formula  theory  electron Schottky barrier [eV]
Au(111) on ThO2(111) (fluorite structure)  ML-r2SCAN+rVV10 with HSE06 band edges  3.35
Pd(111)/KBr(110)  ML-r2SCAN+rVV10 with HSE06 band edges  2.54
Ni(111)/ZnO(10−10)  ML-r2SCAN+rVV10 with HSE06 band edges  0.28
Co(0001)/MgSiN2(010)  ML-r2SCAN+rVV10 with HSE06 band edges  2.88
Cu3Au(111)/Sb2O3(100)  ML-r2SCAN+rVV10 with HSE06 band edges  1.21
CuZn(110)/Zr-ended SrZrO3(010)  ML-r2SCAN+rVV10 with HSE06 band edges  2.08
Ru(0001) on NaF(001) (rock salt structure)  ML-r2SCAN+rVV10 with HSE06 band edges  4.35
Ti(0001) on TiO2(101) (rutile structure)  ML-r2SCAN+rVV10 with HSE06 band edges  0.38